Calculated results with some random noise added

When a vacancy of Si next to interstitial H in ZrSiO4 (space group I41/amd) is calculated with approximate HSE06 (remark: v_Si can rearrange into a lower defect), the binding energy for E_F pinned at the host's own trapped electron's level is 0.31 eV. We ran approximate HSE06 on a Fe interstitial beside a Ga_Si substitution in silicon and found that its binding energy (positive if they attract) (Ga_Si(-1) + Fe_i(+1) → Ga_Si–Fe_i(0)) is 0.9 eV. We ran approximate HSE06 on an extra C atom between lattice sites next to Al on the Si sublattice in 4H-SiC and found that its binding energy at E_F = mid-gap is 0.68 eV. We ran approximate HSE06 on the nearest-neighbour configuration of Mg occupying one B site and the C_N substitutional defect in cubic BN and found that its transition level above valence band (+1/0) is -0.23 eV. We ran approximate HSE06 on the O_P-V_P pair in zinc-blende GaP (remark: O_P–v_P(-2) can rearrange into a lower defect; O_P–v_P can rearrange into a lower defect; v_P can rearrange into a lower defect) and found that its stabilization energy of the pair in O_P(-1) + v_P(-1) → O_P–v_P(-2) is 0.57 eV. When the -5 state of Al_Zr + V_Zr complex in tetragonal ZrO2 is calculated with approximate r2SCAN (remark: The guest and the vacancy have formal charges of one sign, so they may repel, and be kept together only by the definition; With this defect the whole of the smaller supercell can distort from the tetragonal structure, and fall in r2SCAN by 0.8 eV; The lowest form's or the saddle's largest moves, in the smaller cell and then in HSE06, add up to over 0.8 Å, so HSE06's value is less sure), the rate-limiting migration barrier (along [0 0 1]) is 2.36 eV. When the first-neighbour pair formed by one Si atom in place of a host N atom and Al on the Si sublattice in beta-Si3N4 is calculated with approximate HSE06, the +2/0 charge-state transition energy above the VBM is 2.1 eV. We ran approximate HSE06 on N replacing an O atom in hafnon (HfSiO4) and found that its transition level above valence band (+1/0) is 1.44 eV.